Machine-learning estimates, not calculations

| crystal | theory | remark | separation work [J/m^2] |
|---|---|---|---|
| Im-3m Ta(100) on P6222 NbGe2(10-10) | ML-estimated r2SCAN+rVV10 | - | 4.22 |
| orthorhombic InOF(101) covered by monoclinic MoTe$_2$(001) | ML-estimated r2SCAN+rVV10 | this method failed a lab check: work of separation | 0.33 |
| RbLaS2 (10-14) [R-3m]/Na2Te (110) [Fm-3m] interface | ML-estimated r2SCAN+rVV10 | - | 0.38 |
| hexagonal HfB$_2$(10$\bar{1}$1) covered by cubic YbHg(110) | ML-estimated r2SCAN+rVV10 | - | 2.41 |
| P6/mmm NbB2(10-11) on Pm-3m MgPd(110) | ML-estimated r2SCAN+rVV10 | - | 2.76 |
| cubic SrMg(111) covered by orthorhombic ScGe(001) | ML-estimated r2SCAN+rVV10 | - | 1.62 |
| cubic ZnCr$_2$O$_4$(100) covered by orthorhombic Ba$_2$In$_2$O$_5$(100) | ML-estimated r2SCAN+rVV10 | - | 3.77 |
| cubic V$_3$Si(110) covered by cubic Pt(111) | ML-estimated r2SCAN+rVV10 | - | 6.06 |
| P4/mmm TiAl(001) on I4/mmm Pt2Si(101) | ML-estimated r2SCAN+rVV10 | - | 4.25 |
| orthorhombic OsSb$_2$(110) covered by tetragonal RuO$_2$(110) | ML-estimated r2SCAN+rVV10 | this method failed a lab check: work of separation | 1.21 |
| P63/mmc VP(10-10) on Fm-3m NaBr(100) | ML-estimated r2SCAN+rVV10 | this method failed a lab check: work of separation | 0.23 |
| tetragonal WB(001) covered by cubic YZn(100) | ML-estimated r2SCAN+rVV10 | - | 3.63 |
| orthorhombic CuSbS$_2$(001) covered by hexagonal Ti$_2$AlN(0001) | ML-estimated r2SCAN+rVV10 | this method failed a lab check: work of separation | 3.61 |
| P21212 Pd7Se4(110) on R-3m B6P(01-12) | ML-estimated r2SCAN+rVV10 | this method failed a lab check: work of separation | 3.2 |
| cubic BaMoO$_3$(110) covered by cubic Bi$_2$Ir$_2$O$_7$(110) | ML-estimated r2SCAN+rVV10 | - | 3.04 |
| cubic Na$_3$OCl(100) covered by cubic RuTe$_2$(100) | ML-estimated r2SCAN+rVV10 | - | 0.77 |
| monoclinic MgMoO$_4$(110) covered by rhombohedral TlBiTe$_2$(01$\bar{1}$2) | ML-estimated r2SCAN+rVV10 | - | 0.22 |
| cubic YNiBi(100) covered by tetragonal Mo$_2$N(001) | ML-estimated r2SCAN+rVV10 | this method failed a lab check: work of separation | 2.2 |
| orthorhombic Gd$_3$GaO$_6$(110) covered by tetragonal MgF$_2$(100) | ML-estimated r2SCAN+rVV10 | - | 0.98 |
| cubic Ag(111) covered by hexagonal Nb$_2$GaC(0001) | ML-estimated r2SCAN+rVV10 | - | 3.03 |
| monoclinic InNbO$_4$(010) covered by orthorhombic SrSi$_6$N$_8$(010) | ML-estimated r2SCAN+rVV10 | - | 1.57 |
| orthorhombic GdScO$_3$(100) covered by cubic V$_3$Si(110) | ML-estimated r2SCAN+rVV10 | this method failed a lab check: work of separation | 2.59 |
| orthorhombic Cu$_2$MgSiSe$_4$(010) covered by trigonal IrGe$_4$(10$\bar{1}$0) | ML-estimated r2SCAN+rVV10 | this method failed a lab check: work of separation | 0.87 |
| P63/mmc PdTe(10-11) on Fm-3m Na2S(111) | ML-estimated r2SCAN+rVV10 | this method failed a lab check: work of separation | 0.54 |